| compound | space group | system | method | remark | result |
|---|---|---|---|---|---|
| CsYSe2 (10-13) | P63/mmc | - | an ML model of the study of adsorption in HSE06 (starting from r²SCAN+rVV10's structures) | - | Ead of H using HSE06 1.15 eV |
| Ga2O3 | C2/m | Fe on Ga's site | ML-r2SCAN | further charges may be stable | (0/-1) charge transition level above the VBM 3.92 eV |
| a-Tb0.5Dy0.5Te1.29N0.14 on top of GaN | - | - | ML-r²SCAN with hybrid band edges | a learned potential made the glass; this method failed a lab check; 4f levels left out | conduction-band offset ΔEc (Tb0.5Dy0.5Te1.29N0.14 relative to GaN) 0.89 eV |
| a-Sc0.7Mg0.3O0.82N0.35 on top of GaAs | - | - | ML-r²SCAN with hybrid band edges | a learned potential made the glass; this method failed a lab check | conduction-band offset ΔEc (Sc0.7Mg0.3O0.82N0.35 relative to GaAs) 1.47 eV |
| Cu7Ta2O12 | C2/c | - | ML-r2SCAN | - | CBM effective mass 6.7 m0 |
| RbHoUTe5 | C2/m | - | ML-r²SCAN+rVV10 | - | hole effective mass mp* 1.30 m0 |
| non-crystalline Sr0.6Zn0.26Ca0.14O | - | - | ML-r²SCAN+rVV10 | a learned potential made the glass | energy of formation -2.60 eV atom⁻¹ |
| Cs3KAu6S5 | P31m | - | ML-r²SCAN+rVV10 | - | formation enthalpy -0.72 eV atom⁻¹ |